Estimated by a model fitted to DFT

crystal & theory & work of separation [J m-2] \\
\hline
Mg(0001) on an YAg(111) substrate & ML-predicted r2SCAN+rVV10 & 1.8 \\